compound	space group	functional	ionization potential (IP) [eV]
(112̄0)-oriented Ba₂Bi₄Ca₄OTe₁₁ surface	R3m	ML-r2SCAN	4.84